Surrogate-model predictions (not simulated directly)

ML-HSE06 hybrid DFT run on Cs8In2Ga4Ag4Se15 in P-1 finished: high-frequency dielectric constant ε∞ = 4.64
ML-r2SCAN meta-GGA run on Mn(SH)Br in P3m1 finished: high-frequency dielectric constant ε∞ (r2SCAN) = 4.48
ML-HSE06 hybrid DFT run on Co(SO4)2 in C2/m finished: high-frequency dielectric constant ε∞ = 3.71
ML-HSEsol run on ZnSiP2 in I-42d finished: high-frequency dielectric constant ε∞ = 9.0
ML-HSE06 hybrid DFT run on CsKSe in Pnma finished: high-frequency dielectric constant ε∞ = 3.58
ML-r2SCAN meta-GGA run on Sr2Nd2O5 in Cmcm finished: high-frequency dielectric constant ε∞ = 3.85
ML-r2SCAN and r2SCAN+rVV10 run on F6H6CoN5 in Pmmn finished: high-frequency dielectric constant ε∞ = 2.66
ML-r2SCAN meta-GGA run on ScCdSbPdO6 in P6222 finished: high-frequency dielectric constant ε∞ (r2SCAN) = 5.11
ML-r2SCAN and r2SCAN+rVV10 run on VOF3 in P21/c finished: high-frequency dielectric constant ε∞ = 2.66
ML-r2SCAN meta-GGA run on In4Ge2O7(OH)2·H2O in Imm2 finished: high-frequency dielectric constant ε∞ (r2SCAN) = 3.77
ML-r2SCAN+U and HSE06 run on NaCuP3O9 in R3m finished: high-frequency dielectric constant ε∞ = 2.48
ML-HSE06 hybrid DFT run on CsI in Pm-3m finished: high-frequency dielectric constant ε∞ = 3.25
ML-r2SCAN and r2SCAN+rVV10 run on C5H4ZnN2O5 in P21 finished: high-frequency dielectric constant ε∞ = 2.71
ML-r2SCAN and r2SCAN+rVV10 run on Rb6Ga2Ni3B8As16 in Cmcm finished: high-frequency dielectric constant ε∞ = 8.7
ML-r2SCAN+U and HSE06 run on NiSb2O6 in P-31m finished: high-frequency dielectric constant ε∞ = 3.87
ML-r2SCAN+U and HSE06 run on ZnNiF6 in R-3 finished: high-frequency dielectric constant ε∞ = 3.24
ML-HSE06 hybrid DFT run on Mg(NO3)2 in P21/c finished: high-frequency dielectric constant ε∞ = 2.35
ML-r2SCAN and HSE06 run on PaCl3 in P63/m finished: high-frequency dielectric constant ε∞ = 5.00
ML-r2SCAN meta-GGA run on AlGe2Se in R-3m finished: high-frequency dielectric constant ε∞ (r2SCAN) = 9.6
ML-HSE06 hybrid DFT run on Cs2CuO2 in I4/mmm finished: high-frequency dielectric constant ε∞ = 3.13
ML-HSE06 hybrid DFT run on CaGdGa2FeO7 in R3m finished: high-frequency dielectric constant ε∞ = 4.15
ML-r2SCAN meta-GGA run on Ca2Sc2O5 in Ima2 finished: high-frequency dielectric constant ε∞ (r2SCAN) = 3.78
ML-r2SCAN meta-GGA run on In3AsTeSe2 in Cm finished: high-frequency dielectric constant ε∞ (r2SCAN) = 8.6
ML-HSE06 hybrid DFT run on CaGa2Se2S2 in Cccm finished: high-frequency dielectric constant ε∞ = 5.58